Approximate values from a learned model (not calculations):

Q: What does ML-r2SCAN give for a dilute W solute in Pd (Fm-3m)?
A: The solution energy relative to the elemental solute is -0.84 eV.

Q: What does ML-r2SCAN give for Au4Zn2Ga (Cmcm, #63)?
A: The modulus of rigidity (G) is 22.4 GPa.

Q: What does ML-r2SCAN+rVV10 give for a-Ti0.61Al0.31Ta0.08Ox (remark: a learned potential made the glass)?
A: The mass density is 4.18 g/cm³.

Q: What does ML-r2SCAN+rVV10 give for the (131) Ba5CaO6 surface (C2/m, #12) (from the bulk band edges)?
A: The ionization potential is 3.32 eV.

Task: estimate the ML model of a dielectric-dependent hybrid+SOC result for the La0.5Bi0.5InO3–Ba0.5Sr0.5HfO3 heterointerface, strained to Sr0.5Pb0.5Hf0.75Ti0.25O3 (001) (remark: this method failed a lab check).
Answer: CBO (Ba0.5Sr0.5HfO3 relative to La0.5Bi0.5InO3) 0.85 eV

Task: estimate the ML-HSE06 result for Cs2Ba2O3 (R-3m, #166).
Answer: estimated E_gap 2.41 eV

Task: estimate the ML-r2SCAN result for the Y_Sc + Sc_Y antisite pair in La3YSc4O12 (I41/amd, #141) (charge: 0).
Answer: energy required to interchange two atoms on nearby lattice sites 0.52 eV

Task: estimate the ML-r2SCAN+rVV10 with HSE06 band edges result for interstitial Pr in PrOF (P4/nmm) (in the growth that favours it most) (remark: further charges may be stable).
Answer: defect formation enthalpy with the Fermi energy at midgap 2.55 eV